Calculated results with some random noise added

Q: What does approximate hybrid DFT (HSE06) give for C on Ga's site next to a vacancy of N in wurtzite GaN (P63mc) (remark: C_Ga–v_N can rearrange into a lower defect)?
A: The (+4/+2) level relative to the valence band maximum is 0.69 eV.

Q: What does approximate hybrid DFT (HSE06) give for a S substitutional complexed with a N substitutional (SGe–NGe) in diamond-cubic germanium?
A: The binding energy (neutral pair from neutral constituents, positive if bound) is 2.28 eV.

Q: What does approximate hybrid DFT (HSE06) give for S on C's site next to interstitial H in C (Fd-3m)?
A: The binding energy (EF at midgap, positive if bound) is 2.57 eV.

Q: What does approximate hybrid DFT (HSE06) give for Zn incorporated on the Al sublattice complexed with Y incorporated on the Al sublattice (ZnAl–YAl) in w-aluminium nitride?
A: The (+1/0) level relative to the valence band maximum is 0.21 eV.